ML estimates for possibly hypothetical materials (not simulated directly):

ML-r²SCAN run on bcc Nb, dilute-limit Pd incorporation finished: impurity solution energy relative to its pure element = -0.89 eV
ML-r²SCAN run on Be (Im-3m, No. 229), dilute-limit Mo incorporation finished: impurity solution energy relative to its pure element = 0.95 eV